Estimated by a model fitted to DFT

* quartz (SiO2) (#154), Se–Zn complex (Se(O)–Zn(Si)): ML-HSE06 hybrid DFT complex binding energy for Se(O)^0 + Zn(Si)^2- → (Se(O)–Zn(Si))^2- (positive if bound) 0.7 eV
* α-CaF2, Zn–Mn complex (Zn(Ca)–Mn(i)): ML-predicted HSE06 hybrid DFT complex binding energy for neutral pair from neutral constituents (positive if bound) 1.01 eV
* zincblende GaAs, Lu–vacancy complex (Lu(Ga)–V(As)): estimated HSE06 hybrid DFT complex binding energy for Lu(Ga)^0 + V(As)^1- → (Lu(Ga)–V(As))^1- (positive if bound) 0.79 eV
* 4H-SiC (#186), Al–F complex (Al(Si)–F(C)): surrogate HSE06 hybrid DFT complex binding energy for Al(Si)^1- + F(C)^3+ → (Al(Si)–F(C))^2+ (positive if bound) 2.29 eV